Read every value below as a machine-learned estimate of what the stated method would give, not as a calculation or measurement. Some random noise has been added.

Method: ML-predicted r2SCAN; property: interfacial work of separation; structure: the Al (001)/polar orthorhombic hafnia-type ZrO2 (100) interface with 3.9e14 nitrogen atoms per square centimetre (remark: not checked against measurements); value: about 1.74 J/m².
ML-predicted r2SCAN+rVV10 relaxed work of adhesion for an interface holding 4.6 atoms/nm² of boron between Mo (110) and V-terminated V3Si (001) (remark: this method has passed no lab check, and failed one on pairs that react): 5.1 J/m².
Density functional theory with ML-predicted r2SCAN+rVV10 puts the relaxed separation energy per unit area for the Co (0001)/Ta2O5 (100) interface with a sheet density of 1.0e15 zirconium atoms per cm² (remark: this method failed a lab check: a work of adhesion's change between two substrates) at about 2.6 J/m².
We consider Sn (100) on PtSi (111) with 9.8e14 fluorine atoms per square centimetre trapped beneath the film (remark: not checked against measurements), for which the ML-predicted r2SCAN interfacial work of separation (both surfaces relaxed, impurity retained by the one that binds it more strongly) is 0.0 J/m².
We consider CuAu (101)/Cu2O (111) with 1.1e15 fluorine atoms per square centimetre between film and substrate (remark: this method failed a lab check: a work of adhesion's change between two substrates), for which the ML-predicted r2SCAN+rVV10 work of adhesion (energy per area to part the interface into relaxed surfaces, leaving the impurity where the energy is lower) is about 1.4 J/m².
We consider the Tl (0001)/Pd2Si (0001) stack with fluorine at 3.5 atoms per nm² between the layers (remark: not checked against measurements), for which the ML-predicted r2SCAN interfacial work of separation is about 1.3 J/m².
The value we adopt for the ML-predicted r2SCAN relaxed work of separation (impurity left on the energetically preferred surface) of the Ni (111)/LaOBr (001) boundary decorated with 5.8e14 carbon atoms per square centimetre (remark: not checked against measurements) is 0.3 J/m².
Property: separation energy per unit area (after relaxation, impurity kept on the side that minimizes the energy); system: an interface holding sulfur at a dose of 2.2e14 cm^-2 between Ni (001) and CaF2 (111) (remark: this method failed a lab check: a work of adhesion's change between two substrates); ML-predicted r2SCAN+rVV10 value: 0.2 J/m².
The ML-predicted r2SCAN result for the relaxed work of adhesion of the Sn (100)-on-W-terminated W2B (001) interface carrying 6.5 atoms of boron per square nanometre (remark: not checked against measurements) is 1.8 J/m².
ML-predicted r2SCAN relaxed adhesion energy (work per area to split the interface, minimized over which surface keeps the impurity) for Co (0001) on TaN-terminated Ta2N (-12-11) with 11.8 atoms/nm² of hydrogen trapped beneath the film (remark: not checked against measurements): 3.23 J/m².
For Pt (001) bonded to Sr-terminated SrHfO3 (101) with 6.0e14 atoms/cm² of boron in between (remark: this method failed a lab check: a work of adhesion's change between two substrates), the relaxed work of adhesion at the ML-predicted r2SCAN+rVV10 level of theory is 2.8 J/m².
The ML-predicted r2SCAN result for the relaxed separation work (lower of the values for leaving the impurity on the film or on the substrate) of the K (110)/TiC (110) junction incorporating nitrogen at a dose of 5.0e14 cm^-2 (remark: not checked against measurements) is 1.2 J/m².
With ML-predicted r2SCAN, the work of adhesion (energy per area to part the interface into relaxed surfaces, leaving the impurity where the energy is lower) for the W (110)/Pd2Si (11-21) interface with a sheet density of 1.0e15 hydrogen atoms per cm² (remark: not checked against measurements) is 1.5 J/m².
